However they are worded, all statements below give machine-learned estimates of the named method's results, not calculations or measurements. Some random noise has been added.

We report the surrogate r2SCAN+rVV10 impurity-modified work of separation for Ti-ended Ti2SC(0001) (211 MAX structure) covered first with B at 0.95 monolayer coverage and then with Ag(001) (remark: this method has passed no lab check, and failed one on pairs that react) as about 2.7 J/m².
In the surrogate r2SCAN+rVV10 description of the Pd(111)/α-MoB-type MoB(112) interface after the addition of 7.8e14 C atoms per square centimetre (remark: this method has passed no lab check, and failed one on pairs that react), the interfacial work of separation is 3.0 J/m2.
If you need the relaxed work of separation (cost per unit area of detaching the film, with the impurity on the more favourable face) for the Hf(0001)/ZrO2(210) (polar orthorhombic hafnia structure) boundary decorated with 6.9 atoms of F per square nanometre (remark: this method failed a lab check: a work of adhesion's change between two substrates), surrogate r2SCAN+rVV10 gives 1.2 J/m².
[surrogate r2SCAN+rVV10] The relaxed work of separation (cost per unit area of detaching the film, with the impurity on the more favourable face) for the K(110)/Ti-ended Ti2AlN(0001) (211 MAX structure) interface with a sheet density of 4.4e14 N atoms per cm² (remark: this method has passed no lab check, and failed one on pairs that react) is 1.02 J/m2.
The surrogate r2SCAN+rVV10 result for the relaxed interfacial work of separation of a film of Bi(0001) on anti-anatase-type Mo2N(100) with Cl at a dose of 1.3e15 cm^-2 at the interface (remark: this method has passed no lab check, and failed one on pairs that react) is about 1.43 J/m².
The surrogate r2SCAN+rVV10 value of the work of adhesion (energy per area to part the interface into relaxed surfaces, leaving the impurity where the energy is lower) for Cr(110) on Na2O(111) (antifluorite structure) with 0.19 ML of Cl between them (remark: this method failed a lab check: a work of adhesion's change between two substrates) is 0.5 J/m2.
[surrogate r2SCAN] The relaxed separation energy per unit area for the Ir(001)/Ga2O3(11-20) (corundum structure) interface after the addition of Cl at a coverage of 0.36 ML (remark: not checked against measurements) is 0.1 J/m2.
The entry for Ni(111) deposited over Mg at a dose of 5.6e14 cm^-2 on ZrN(110) (rock salt structure) (remark: this method has passed no lab check, and failed one on pairs that react) records the surrogate r2SCAN+rVV10 impurity-modified work of separation as 3.14 J/m2.
System: the Ag(001)-on-B-type pentoxide-type Nb2O5(111) interface carrying an amount of Zr equivalent to 1/2 ML (remark: this method failed a lab check: a work of adhesion's change between two substrates); functional: surrogate r2SCAN+rVV10; film-substrate work of separation (including relaxation, with the impurity remaining on the surface where it is more stable): 1.5 J/m².
Going by surrogate r2SCAN, the relaxed adhesion energy (work per area to split the interface, minimized over which surface keeps the impurity) for La(001) on Hf-ended orthorhombic perovskite-type SrHfO3(101) with 5.3e14 atoms/cm² of C between them (remark: not checked against measurements) should be 1.4 J/m2.
